Estimated by a model fitted to DFT

* θ-Al₂O₃, complex formed by C at an interstitial site and Cl at an interstitial site: surrogate hybrid DFT (HSE06) (remark: shallow levels aren't counted) (-/3-) CTL below the CBM 0.95 eV
* argutite (GeO₂), complex formed by a La atom occupying a Ge lattice site and a Si atom occupying an O lattice site: ML-hybrid DFT (HSE06) (remark: shallow levels aren't counted) (3+/+) CTL below the CBM 1.65 eV
* tungstenite (WS₂) (P6₃/mmc), complex formed by a Sr atom occupying a W lattice site and Co at an interstitial site: ML-predicted hybrid DFT (HSE06) (remark: shallow levels aren't counted) (0/-) CTL below the CBM 1.18 eV
* beta-Ga₂O₃ (C2/m), complex formed by an Al atom occupying a Ga lattice site and Co at an interstitial site: ML-estimated hybrid DFT (HSE06) (remark: shallow levels aren't counted) (2+/+) CTL below the CBM 1.64 eV
* InGaZnO₄ (P2/m), complex formed by a Fe atom occupying an In lattice site and a P atom occupying an In lattice site, ordered alloy structure: surrogate hybrid DFT (HSE06) (remark: shallow levels aren't counted) (2+/+) CTL below the CBM 1.14 eV
* zinc blende ZnS, complex formed by N at an interstitial site and Na at an interstitial site: ML-estimated hybrid DFT (HSE06) (remark: shallow levels aren't counted) (+/0) CTL below the CBM 2.53 eV
* wurtzite GaN (P63mc), interstitial F next to interstitial Na: surrogate hybrid DFT (HSE06) (remark: shallow levels aren't counted) (+/0) CTL below the CBM 2.9 eV
* C (Fd-3m), Si on C's site next to interstitial Co: ML-hybrid DFT (HSE06) (remark: shallow levels aren't counted) (0/-) CTL below the CBM 0.88 eV
* Cu₂O (Pn-3m), complex formed by a C atom occupying an O lattice site and a Cl atom occupying an O lattice site: ML-estimated hybrid DFT (HSE06) (remark: shallow levels aren't counted) (-/2-) CTL below the CBM 0.18 eV
* wurtzite ZnO, complex formed by a Zr atom occupying a Zn lattice site and H at an interstitial site: ML-predicted hybrid DFT (HSE06) (remark: shallow levels aren't counted) (3+/+) CTL below the CBM 0.27 eV
* zinc blende CdTe (F-43m), complex formed by an As atom occupying a Te lattice site and a Si atom occupying a Te lattice site: ML-predicted hybrid DFT (HSE06) (remark: shallow levels aren't counted) (-/3-) CTL below the CBM 0.44 eV
* monoclinic ZrO2 (P21/c), C on O's site next to interstitial O: ML-estimated hybrid DFT (HSE06) (remark: shallow levels aren't counted) (4+/2+) CTL below the CBM 2.61 eV